Estimated by a model fitted to DFT

* 4H-SiC (P63mc), P on Si's site next to interstitial vanadium (V, which isn't a vacancy): ML-HSE06 E_bind for (P_Si–vanadium_i)^0 formed from P_Si^+ + vanadium_i^- (energy cost of separating the pair) 1.03 eV
* m-HfO2, Ba_Hf–Li_Hf center: estimated HSE06 E_bind for (Ba_Hf–Li_Hf)^0 formed from Ba_Hf^0 + Li_Hf^0 (energy cost of separating the pair) 2.28 eV
* HfZrO4 (Pc, #7), Ca_Zr–Lu_Zr center, ordered alloy: estimated HSE06 E_bind for (Ca_Zr–Lu_Zr)^3- formed from Ca_Zr^2- + Lu_Zr^- (energy cost of separating the pair) -0.3 eV
* cassiterite (SnO2), C_O–Ge_Sn center: surrogate HSE06 E_bind for (C_O–Ge_Sn)^2+ formed from C_O^2+ + Ge_Sn^0 (energy cost of separating the pair) 1.14 eV